Calculated results with some random noise added

We ran approximate hybrid DFT (HSE06) on interstitial Si next to a substitutional Sb impurity in Si-I (remark: Sb_Si–Si_i(+1) is lower with its parts further apart) and found that its (1+/0) charge transition level above the VBM is 0.99 eV. We ran approximate hybrid DFT (HSE06) on the Cu interstitial next to Sn incorporated on the Hf sublattice in monoclinic HfO₂ and found that its complex binding energy (EF = Ev + Eg/2, energy cost of separating the pair) is 0.42 eV. We ran approximate hybrid DFT (HSE06) on a vacant Al site next to Zn incorporated on the Al sublattice in α-Al₂O₃ (remark: Zn_Al–v_Al(0) can rearrange into a lower defect; Zn_Al–v_Al can rearrange into a lower defect; v_Al can rearrange into a lower defect) and found that its complex binding energy (neutral pair from neutral constituents, energy cost of separating the pair) is 0.64 eV. When the Be interstitial next to Fe incorporated on the Ga sublattice in wurtzite GaN (No. 186) is calculated with approximate hybrid DFT (HSE06), the complex binding energy (Fe(Ga)⁰ + Beᵢ²⁺ ⇌ (Fe(Ga)-Beᵢ)²⁺, energy cost of separating the pair) is 0.08 eV. We ran approximate hybrid DFT (HSE06) on N incorporated on the O sublattice next to B incorporated on the Si sublattice in α-quartz SiO₂ (No. 154) (remark: B_Si–N_O(+3) may not be converged; the host may rearrange around B_Si–N_O(+3)) and found that its complex binding energy (p-type limit, EF = Ev, energy cost of separating the pair) is 3.1 eV.